Surrogate-model predictions

With surrogate HSE06 hybrid DFT, we obtain for the Hf–W complex (Hfᵢ–W_Hf) in monoclinic hafnium dioxide (P2₁/c, monoclinic) a binding energy of the complex (Fermi energy at mid-gap, > 0 is attractive) of 0.04 eV.